Surrogate-model predictions

Task: estimate the surrogate DFT-HSE06 result for the N_i-As_Zn complex in zinc-blende ZnS (F-43m).
Answer: binding energy (positive if they attract) (between neutral defects) 2.09 eV

Task: estimate the ML-predicted DFT-HSE06 result for Mo on La's site next to Y on La's site in hexagonal La2O3 (P-3m1) (remark: shallow levels aren't counted).
Answer: transition level below conduction band (+1/0) 1.4 eV

Q: What does ML-estimated DFT-r2SCAN give for vacancy-mediated vanadium diffusion on the C sublattice in cubic titanium carbide (TiC) (Fm-3m) (rock-salt)?
A: The migration barrier is 4.71 eV.

Q: What does estimated DFT-HSE06 give for C on F's site next to W on Ca's site in CaF2 (Fm-3m)?
A: The binding energy (positive if they attract) (C_F(+2) + W_Ca(+2) → C_F–W_Ca(+4)) is -0.06 eV.

Task: estimate the ML-DFT-HSE06 result for the C_i-N_O complex in alpha-quartz SiO2 (P3221) (remark: shallow levels aren't counted).
Answer: transition level above valence band (+2/+1) 0.64 eV

Q: What does ML-estimated DFT-HSE06 give for Al on Ti's site next to P on Ti's site in anatase TiO2 (I41/amd) (remark: shallow levels aren't counted)?
A: The transition level above valence band (+2/+1) is 0.71 eV.

Task: estimate the ML-estimated DFT-HSE06 result for As on Ga's site next to Sn on Ga's site in zinc-blende GaAs (F-43m) (remark: shallow levels aren't counted).
Answer: transition level above valence band (+3/+2) 0.16 eV

Q: What does ML-predicted DFT-HSE06 give for the Te_O-C_O complex in o-HfO2 (Pca21)?
A: The binding energy (positive if they attract) (C_O(-2) + Te_O(-2) → C_O–Te_O(-4)) is 0.12 eV.

Q: What does ML-estimated DFT-r2SCAN give for V_Zr-mediated Sc_Zr diffusion in tetragonal zirconium oxide (ZrO2) (P42/nmc) (tetragonal, 5- charge state)?
A: The migration barrier is 2.97 eV.

Task: estimate the ML-DFT-HSE06 result for the Cr_i-Fe_Si complex in β-Si3N4.
Answer: binding energy (positive if they attract) (Fermi level at the conduction band's bottom) 0.21 eV

Q: What does ML-DFT-HSE06 give for the Co_i-Si_As complex in cubic BAs?
A: The binding energy (positive if they attract) (Si_As(-1) + Co_i(+1) → Si_As–Co_i(0)) is 0.77 eV.

Q: What does estimated DFT-HSE06 give for the F_C-Cl_C complex in 4H-SiC?
A: The binding energy (positive if they attract) (between neutral defects) is 1.91 eV.

Q: What does surrogate DFT-HSE06 give for S hopping between interstitial positions in rhombohedral YOF (R-3m) (rhombohedral, 2+ charge state)?
A: The migration barrier is 1.59 eV.

Q: What does estimated DFT-HSE06 give for the P_Ge-Bi_Si complex in zinc-blende Si0.5Ge0.5 (an ordered alloy)?
A: The binding energy (positive if they attract) (Fermi level at the conduction band's bottom) is 0.94 eV.

Task: estimate the estimated DFT-HSE06 result for Ge hopping between interstitial positions in cubic BN (F-43m) (zinc-blende, 2- charge state).
Answer: migration barrier 2.3 eV

Task: estimate the ML-predicted DFT-HSE06 result for the C_i-V_Sc complex in cubic Sc2O3 (Ia-3) (remark: shallow levels aren't counted).
Answer: transition level above valence band (+3/+1) 0.86 eV